A fitted model's guesses for possibly hypothetical materials:

When Ba18Al5Bi3Sb7As4P3 in P3 is calculated with ML-r²SCAN+rVV10, the shear modulus is 19.5 GPa.

We ran ML-r²SCAN+rVV10 on the Li3PO4 (010) (lithiophosphate type)–Y (0001) interface (remark: this method failed a lab check) and found that its work of separation is 0.85 J/m2.

We ran ML-r2SCAN meta-GGA on HfSi2 on InAlP2(110) and found that its specific interface energy γi is 0.53 J/m2.

We ran ML-r2SCAN meta-GGA on K2CaP4O12 in P-1 and found that its B0 is 34.9 GPa.

When LiBaBS3 in P2_1/c is calculated with ML-r2SCAN meta-GGA (remark: without LO-TO splitting), the top zone-centre optical mode is 851 cm^-1.

When Ag2ScIn2NbS8 in I222 is calculated with ML-r²SCAN+rVV10, the enthalpy of formation is -0.90 eV atom⁻¹.

When Cd5Ga3As3Au2S6 in R3m is calculated with ML-r²SCAN+rVV10, quasi-harmonic to first order, the r²SCAN orientation-averaged coefficient of linear thermal expansion at 300 K is 5.0 ×10⁻⁶ K⁻¹.

When UMoO6 (uranyl molybdate) in P2_1/c is calculated with ML-r2SCAN meta-GGA, the conduction-band effective mass is 21.7 m_0.

When BaSn7TeS6 in Pc is calculated with ML-r²SCAN+rVV10, the Tr(κL)/3 of the isotopically pure material at 300 K (BTE, r2SCAN functional) is 0.77 W/m·K.

When N on O's site in Ba5SrO6 in C2/m is calculated with ML-r²SCAN with HSE06 band edges (remark: further charges may be stable), the (0/+1) charge transition level above the VBM is 1.11 eV.

When Sr3Ag2Zn9 in Immm is calculated with ML-r2SCAN meta-GGA, the enthalpy of formation is -0.21 eV atom⁻¹.

We ran ML-r2SCAN meta-GGA on Ba3Sr9Mo4S20 in P-62m and found that its enthalpy of formation is -1.87 eV atom⁻¹.

When CaS2 (calcium disulfide) in Im-3 is calculated with ML-r2SCAN meta-GGA, the enthalpy of formation is -1.53 eV atom⁻¹.

We ran an ML model of a learned potential on amorphous S56Al29Ti15 oxynitride with 32% N and found that its mass density (ρ) is 3.19 g/cm3.

When VTePHO8 in Cc is calculated with ML-r2SCAN meta-GGA, the high-frequency relative permittivity is 3.91.

We ran ML-r²SCAN with hybrid band edges on the amorphous Zn0.6Ti0.4O1.02N0.25/Si3Ge interface (remark: a learned potential made the glass; this method failed a lab check) and found that its conduction band offset (Zn0.6Ti0.4O1.02N0.25 relative to Si3Ge) is 0.65 eV.

We ran ML-r²SCAN+rVV10 with HSE06 band edges on the Ta3N5 (110) (pseudobrookite type)–Ni (001) interface and found that its electron Schottky barrier is 0.52 eV.

We ran ML-r2SCAN meta-GGA on V_O⁰ in ScGaO3 in Pnma (O-rich conditions) and found that its E_f is 5.57 eV.

We ran ML-G0W0 with spin-orbit coupling on Fe3ZnSc8Se16 in P2/m and found that its predicted Eg is 1.02 eV.

When Y12Hf15N28 in R-3 is calculated with ML-r2SCAN meta-GGA, the shear modulus is 158 GPa.

We ran ML-HSE06 hybrid DFT on Ba(NH3)2(BH4)2 in Pnc2 and found that its high-frequency relative permittivity is 2.43.

We ran ML-r²SCAN with HSE06's shift on amorphous Fe78Zr22 oxynitride with 57% N (remark: a learned potential made the glass; this method failed a lab check) and found that its predicted Tauc-plot optical bandgap is 2.82 eV.

We ran ML-r2SCAN meta-GGA on PtAu7 in Fm-3m and found that its B0 is 167 GPa.

When cubic GeTe (100) grown on orthorhombic Ca2SnO4 (101) is calculated with ML-r²SCAN+rVV10 with HSE06 band edges, the valence band offset Ev(GeTe) − Ev(Ca2SnO4) is 3.56 eV.